ML-r2SCAN+rVV10 with HSE06 band edges predicts that Ti₂CCl₂/single-layer MoSe₂ (remark: this method failed a lab check) has a Schottky barrier to the conduction band of 0.92 eV.

ML-r2SCAN+rVV10 gives amorphous Zr39Si35Hf26 oxide (remark: a learned potential made the glass) a tensile modulus of 106 GPa.

ML-r2SCAN gives a neutral Mn vacancy (V_{Mn}) in Zr₆Mn₉Pt₅ [Cm] (Mn-rich) a ΔEf of 1.39 eV.

ML-r2SCAN+U+rVV10 predicts that Rb₂FeMoCl₅F₃ [Cc] has a valence-band hole effective mass of 7.9 m0.